1. K2ZnGeO4 (R3m): ML-r2SCAN meta-GGA total (electronic + ionic) dielectric constant 8.2
2. Sc2ZrSe5 (Cmc21): ML-r2SCAN meta-GGA total (electronic + ionic) dielectric constant 20.2
3. HoZrSbO6 (P312): ML-PBE0 total (electronic + ionic) dielectric constant 15.9
4. CuSbTe4S4 (P1): ML-r2SCAN meta-GGA total (electronic + ionic) dielectric constant 25.4
5. Sc2Ge2SeS4 (P-3m1): ML-r²SCAN and r²SCAN+rVV10 total (electronic + ionic) dielectric constant 49.1
6. magnesium metasilicate (MgSiO3) (Cmcm): ML-r2SCAN meta-GGA total (electronic + ionic) dielectric constant 15.9
7. Sr2Cd(BO3)2 (Pnnm): ML-r²SCAN0 total (electronic + ionic) dielectric constant 8.7
8. LaMn2BiTe2O12 (I4mm): ML-r²SCAN+U and HSE06 total (electronic + ionic) dielectric constant 22.5
9. Zn2BeSc2O6 (I4/mmm): ML-r2SCAN meta-GGA total (electronic + ionic) dielectric constant 21.5
10. Mg3SiS3O14 (P21/c): ML-r2SCAN meta-GGA total (electronic + ionic) dielectric constant 5.71
11. LuAlIn6O12 (P21/c): ML-r2SCAN meta-GGA total (electronic + ionic) dielectric constant 13.4
12. SrY2Ga6Se9S4 (P-1): ML-r²SCAN and r²SCAN+rVV10 total (electronic + ionic) dielectric constant 12.0